Estimates for ideal, clean interfaces

Within surrogate r2SCAN+rVV10, tetragonal Ni₃P(101)/hexagonal ZrB₂(10-11) is found to have an interfacial work of separation of 3.8 J m⁻².
Fm-3m Fe3Si(100) on Fm-3m Pb(100) was studied in surrogate r2SCAN+rVV10, where its interfacial work of separation equals 1.9 J m⁻².
Fd-3m YNi2(100) on Pm-3m LuMg(110) was studied in surrogate r2SCAN+rVV10, where its interfacial work of separation equals 2.9 J m⁻².
Within surrogate r2SCAN+rVV10, rhombohedral RbSmS₂(0001)/rhombohedral RbLaO₂(0001) is found to have an interfacial work of separation of 0.5 J m⁻².
TiN(001) on top of LiYF₄(112) was studied in surrogate r2SCAN+rVV10 (remark: this method failed a lab check: a work of adhesion's change between two substrates), where its interfacial work of separation equals 1 J m⁻².
Within surrogate r2SCAN+rVV10, tetragonal TiAl(001)/hexagonal Ti₂InN(10-10) is found to have an interfacial work of separation of 2.7 J m⁻².
rhombohedral Sr₂NBr(10-14)/tetragonal AgInSe₂(110) was studied in surrogate r2SCAN+rVV10, where its interfacial work of separation equals 0.8 J m⁻².
Within surrogate r2SCAN+rVV10, monoclinic ZrSe₃(001)/cubic GaN(110) is found to have an interfacial work of separation of 0.4 J m⁻².
hexagonal Hf₅Ge₃(0001)/trigonal TiTe₂(0001) was studied in surrogate r2SCAN+rVV10, where its interfacial work of separation equals 1.8 J m⁻².
Pm-3m TmTl(100) on I4/mmm Y2BiO2(103) was studied in surrogate r2SCAN+rVV10, where its interfacial work of separation equals 2 J m⁻².
Within surrogate r2SCAN+rVV10, α-Pt₂Si(101)/L12 ThRh₃(100) is found to have an interfacial work of separation of 3.8 J m⁻².
tetragonal TaTe₄(100)/bcc Nb(100) was studied in surrogate r2SCAN+rVV10, where its interfacial work of separation equals 2.9 J m⁻².
cubic YN(100)/cubic ZrO₂(110) was studied in surrogate r2SCAN+rVV10, where its interfacial work of separation equals 2.3 J m⁻².
Cd(0001) on top of Ti-ended CaTiO₃(010) was studied in surrogate r2SCAN+rVV10 (remark: this method failed a lab check: a work of adhesion's change between two substrates), where its interfacial work of separation equals 0.6 J m⁻².
Within surrogate r2SCAN+rVV10, fcc Rh(100)/paraelectric BaAl₂O₄(0001) (remark: this method failed a lab check: work of separation) is found to have an interfacial work of separation of 1.7 J m⁻².
CsCl-type YbPd(110)/tetragonal CuAl₂(101) was studied in surrogate r2SCAN+rVV10, where its interfacial work of separation equals 2.5 J m⁻².
Within surrogate r2SCAN+rVV10, cubic GaAs(111)B/trigonal MgO₂H₂(0001) is found to have an interfacial work of separation of 0.5 J m⁻².
Within surrogate r2SCAN+rVV10, R-3m NiCl2(0001) on P63mc PbI2(0001) [4H polytype] is found to have an interfacial work of separation of 0.2 J m⁻².
Sr(111) on top of TiSi(210) was studied in surrogate r2SCAN+rVV10 (remark: this method has passed no lab check, and failed one on pairs that react), where its interfacial work of separation equals 1.7 J m⁻².
AlB2-type YSi₂(10-10)/Cu3Au-type PaIr₃(110) was studied in surrogate r2SCAN+rVV10, where its interfacial work of separation equals 4.6 J m⁻².
Within surrogate r2SCAN+rVV10, cubic SrO(100)/tetragonal XeF₂(101) is found to have an interfacial work of separation of 0.5 J m⁻².
Within surrogate r2SCAN+rVV10, cubic YSb(100)/tetragonal FePt(001) is found to have an interfacial work of separation of 2.7 J m⁻².
Within surrogate r2SCAN+rVV10, α2-Ti₃Al(10-10)/tetragonal AgInSe₂(110) (remark: this method failed a lab check: work of separation) is found to have an interfacial work of separation of 2.5 J m⁻².
I4/mcm TiSb2(110) on Pnma InSbS3(001) was studied in surrogate r2SCAN+rVV10 (remark: this method failed a lab check: work of separation), where its interfacial work of separation equals 0.8 J m⁻².
Within surrogate r2SCAN+rVV10, NiAl(110) on top of RuO₂(110) (remark: this method has passed no lab check, and failed one on pairs that react) is found to have an interfacial work of separation of 2.8 J m⁻².
Within surrogate r2SCAN+rVV10, Pbca HfO2(001) on P21/m TiS3(001) is found to have an interfacial work of separation of 0.3 J m⁻².
orthorhombic TiGe₂(010)/trigonal MgBr₂(0001) was studied in surrogate r2SCAN+rVV10 (remark: this method failed a lab check: work of separation), where its interfacial work of separation equals 0.2 J m⁻².
Within surrogate r2SCAN+rVV10, tetragonal Nb₅Si₃(100)/SiO₂(001) [P4₁2₁2] (remark: this method failed a lab check: work of separation) is found to have an interfacial work of separation of 2.5 J m⁻².
Within surrogate r2SCAN+rVV10, rhombohedral SbI₃(01-12)/orthorhombic CaTiO₃(001) is found to have an interfacial work of separation of 0.4 J m⁻².
Fe(110) on top of Ta₂C(01−11) was studied in surrogate r2SCAN+rVV10 (remark: this method has passed no lab check, and failed one on pairs that react), where its interfacial work of separation equals 4.3 J m⁻².
Within surrogate r2SCAN+rVV10, bcc Li(110)/orthorhombic BaCO₃(100) (remark: this method failed a lab check: work of separation) is found to have an interfacial work of separation of 0.7 J m⁻².
Within surrogate r2SCAN+rVV10, zinc-blende ZnTe(111)B/cubic CdS(111)A is found to have an interfacial work of separation of 1.3 J m⁻².